Estimates, from a fitted model

For each compound: ML-estimated band gap [eV]; ML-estimated melting point [K]; ML-estimated α_L [10⁻⁶/K]; ML-estimated formation enthalpy [eV per atom]
Mn2Ge0.8Sn0.2O4 is 3.47 1600 8 -2.05
Sr3Si2O5F4 is 7.39 1600 14 -3.69
Te2N2O9 is 3.33 590 20 -0.62
Zr3Sc6Bi4Se21 is 0.67 1500 12 -1.30
Ba4Si4S9Cl6 is 4.46 1000 17 -1.83
Tl6Se7 is 0.79 730 19 -0.29
Bi2Ag3KSe5 is 0.66 980 22 -0.42
Li2SbSO4Cl3 is 4.31 620 25 -1.66